- CaCu6Fe2Mg7Rh2 (space group C2/m): ML-HSE estimated VBM–CBM gap 0.00 eV
- Mo3N8Ti5Zr2 (space group I-4): ML-GGA-PBEsol bulk modulus K 288 GPa
- amorphous CoCrB (atomic ratio Co:Cr:B = 67:20:13): ML-r²SCAN (remark: a learned potential made the glass; the modulus is about 15% above a fully relaxed glass's) elastic modulus (E) 162 GPa
- BaGa2(SeS3)4 (space group P-1): ML-r²SCAN hole effective mass m_p* 2.55 m_e
- MnPS (space group P213): ML-DD-r²SCANH with spin-orbit coupling estimated VBM–CBM gap 1.30 eV
- monolayer GeS on CuZn(110): ML-r²SCAN+rVV10 ideal work of separation (unrelaxed) 0.93 J/m2
- Ba5Mo3Na2S14 (space group Aem2): ML-r²SCAN+rVV10 hole effective mass m_p* 4.4 m_e
- a-SiO2/a-HfO2 interface with MoO_x interlayer (Mo dose 3.6×10¹⁴ cm⁻²): ML-r²SCAN (remark: a learned potential made the glass; this method failed a lab check; the HfO2 is largely crystalline) ΔVt -0.245 V